Surrogate-model predictions

Task: estimate the ML-HSE06 result for a vacancy of O next to interstitial Na in alpha-quartz SiO2 in P3221.
Answer: stabilization energy of the pair in v_O(0) + Na_i(-1) → v_O–Na_i(-1) 0.97 eV

Q: What does surrogate HSE06 give for the F-on-C substitution paired with substitutional K on the C site at nearest-neighbour distance in 4H-SiC?
A: The binding energy when E_F lies at the valence band's top is -0.6 eV.